| compound | functional | remark | interface separation energy [J/m^2] |
|---|---|---|---|
| V (110) deposited on spinel-type ZnGa2O4 (001) | ML-r²SCAN+rVV10 | this method failed a lab check | 2.5 |
| Pb(111) on RuO2(110) (rutile structure) | ML-r²SCAN+rVV10 | this method failed a lab check | 1.5 |
| Al3Sc (111) deposited on MnP-type IrSi (011) | ML-r²SCAN+rVV10 | this method failed a lab check | 2.9 |
| V (110) deposited on orthorhombic perovskite-type CaTiO3 (001) | ML-r²SCAN+rVV10 | this method failed a lab check | 2.7 |
| Ir(111) on ZnO(11−20) (wurtzite structure) | ML-r²SCAN+rVV10 | this method failed a lab check | 1.6 |
| Li (110) deposited on TaN (001) (rock salt type) | ML-r²SCAN+rVV10 | this method failed a lab check | 1.8 |
| Ag (111) deposited on rutile-type RuO2 (101) | ML-r²SCAN+rVV10 | this method failed a lab check | 1.3 |
| Re(0001) on N-ended Ti3AlN(111) (antiperovskite structure) | ML-r²SCAN+rVV10 | this method failed a lab check | 4.6 |
| Ni (001) deposited on fluorite-type SrF2 (111) | ML-r²SCAN+rVV10 | this method failed a lab check | 0.6 |
| La (111) deposited on ThH2-type Pt2Si (100) | ML-r²SCAN+rVV10 | this method failed a lab check | 3.5 |
| Ru (0001) deposited on ζ-Fe2N-type Mo2C (101) | ML-r²SCAN+rVV10 | this method failed a lab check | 4.5 |
| Pt (001) deposited on MnP-type NiSi (111) | ML-r²SCAN+rVV10 | this method failed a lab check | 4.5 |
| AgMg (110) deposited on Sr-terminated orthorhombic perovskite-type SrHfO3 (101) | ML-r²SCAN+rVV10 | this method failed a lab check | 0.9 |
| Al3Sc (111) deposited on olivine-type Mg2SiO4 (100) | ML-r²SCAN+rVV10 | this method failed a lab check | 0.9 |
| Ta (110) deposited on Ta-terminated TaN (0001) (ε-TaN type) | ML-r²SCAN+rVV10 | this method failed a lab check | 6.0 |
| Pb (111) deposited on ruthenium diboride-type OsB2 (210) | ML-r²SCAN+rVV10 | this method failed a lab check | 1.6 |
| Cu3Au(111) on B-ended HfB2(0001) (aluminium diboride structure) | ML-r²SCAN+rVV10 | this method failed a lab check | 3.6 |
| Fe(110) on Sc2Si2O7(110) (thortveitite structure) | ML-r²SCAN+rVV10 | this method failed a lab check | 1.2 |
| Rh (111) deposited on Al-terminated 211 MAX-type Ta2AlC (0001) | ML-r²SCAN+rVV10 | this method failed a lab check | 5.2 |
| Cu3Au (111) deposited on aluminium diboride-type YB2 (10−11) | ML-r²SCAN+rVV10 | this method failed a lab check | 2.7 |
| NiAl (110) deposited on matlockite-type BiOCl (001) | ML-r²SCAN+rVV10 | this method failed a lab check | 0.3 |
| Bi(0001) on Ta2Si(112) (CuAl2 structure) | ML-r²SCAN+rVV10 | this method failed a lab check | 1.6 |
| TiAl(101) on B-ended W2B(001) (CuAl2 structure) | ML-r²SCAN+rVV10 | this method failed a lab check | 4.4 |
| CuAu(101) on AlF3(01−12) (rhombohedral trifluoride structure) | ML-r²SCAN+rVV10 | this method failed a lab check | 0.4 |